InBa7P2O2 [I4/mmm, #139] / ML-r2SCAN+rVV10 / compressional wave velocity: 3.6 km/s